# Output of a DFT surrogate for materials that may not exist

CoO12V4Zn3 (P-1) by ML-r2SCAN+U -> hole mass 6.1 m_e